A neutral Te vacancy in K2PtSiTe4 in I4/mcm was studied in ML-r2SCAN+rVV10, where its change in net magnetic moment per vacancy equals 0.000 μB.
V$_{O}$ (q = 0) in monoclinic Na$_{4}$In$_{3}$Ag$_{3}$O$_{10}$ in C2/c, no. 15 was studied in ML-r2SCAN, where its change in net magnetic moment per vacancy equals 0.001 μB.
A neutral O vacancy in Be2SiO4 in R-3 was studied in ML-r2SCAN, where its change in net magnetic moment per vacancy equals -0.004 μB.
A neutral Sr vacancy in SrGaRu in Pnma was studied in ML-r2SCAN, where its change in net magnetic moment per vacancy equals 0.006 μB.
V$_{Cu}$ (q = 0) in monoclinic KCu$_{3}$WTe$_{4}$ in P2/c, no. 13 was studied in ML-r2SCAN, where its change in net magnetic moment per vacancy equals -0.002 μB.
Within ML-r2SCAN, V$_{N}$ (q = 0) in triclinic Lu$_{2}$TiCN in P$\bar{1}$, no. 2 is found to have a change in net magnetic moment per vacancy of 0.005 μB.
Within ML-r2SCAN, a neutral N vacancy in CaTiN2 in I-42d is found to have a change in net magnetic moment per vacancy of 0.938 μB.
Within ML-r2SCAN, V$_{N}$ (q = 0) in tetragonal Mn$_{8}$MoSi$_{7}$N$_{16}$ in I$\bar{4}$, no. 82 is found to have a change in net magnetic moment per vacancy of 0.026 μB.
V$_{Te}$ (q = 0) in monoclinic Ca$_{4}$Zn$_{2}$SnTe$_{6}$S in Cc, no. 9 was studied in ML-r2SCAN+rVV10, where its change in net magnetic moment per vacancy equals -0.003 μB.
Within ML-r2SCAN+rVV10, V$_{S}$ (q = 0) in orthorhombic CsMnThS$_{3}$ in Cmcm, no. 63 is found to have a change in net magnetic moment per vacancy of 0.005 μB.
Within ML-r2SCAN, V$_{C}$ (q = 0) in orthorhombic HfMo$_{2}$C$_{3}$ in Immm, no. 71 is found to have a change in net magnetic moment per vacancy of 0.002 μB.
Within ML-r2SCAN, V$_{Zn}$ (q = 0) in trigonal Zn$_{3}$Cu$_{2}$Ni$_{4}$Ge$_{6}$ in P$\bar{3}$1m, no. 162 is found to have a change in net magnetic moment per vacancy of -0.001 μB.